Neither calculated nor measured, every value below is a machine-learned model's estimate of what the named method would find. Some random noise has been added.

Estimated relaxed separation work (lower of the values for leaving the impurity on the film or on the substrate) for an interface holding Al at 13.8 atoms per nm² between Cu (001) and VSi-terminated V₃Si (001) (remark: not checked against measurements) (ML-r2SCAN): 2.9 J/m^2.
Here the work of adhesion (energy per area to part the interface into relaxed surfaces, leaving the impurity where the energy is lower) for a layer of Ni (111) on a substrate of PtCoO₂ (011̄2) with F at an areal density of 4.3 nm^-2 sandwiched between them (remark: this method has passed no lab check, and failed one on pairs that react) is given by ML-r2SCAN+rVV10 as 1.7 J/m^2.
The short answer is that the ML-HSE06 complex binding energy (positive means attraction) for neutral defects for a complex of an interstitial vanadium atom and a germanium-site vacancy in zinc-blende SiGe (chemically ordered alloy) is 2.6 eV.
When Re on In's site next to interstitial N in zinc-blende InP (F-43m) is treated with ML-HSE06, the E_bind for neutral pair from neutral constituents (isolated defects minus complex) is 1.7 eV.
Within the ML-HSE06 approximation, the E_bind for neutral pair from neutral constituents (positive if bound) for the (Ru_{Ge}–Sr_{Ge}) defect complex in α-Ge takes the value about 1.75 eV.
Density functional theory with ML-HSE06 puts the trapping energy (energy released when the neutral cluster binds one more neutral interstitial) for the complex formed when an extra Mn atom between lattice sites joins the vacancy-dopant cluster BeV in α-Ge at 3.0 eV.
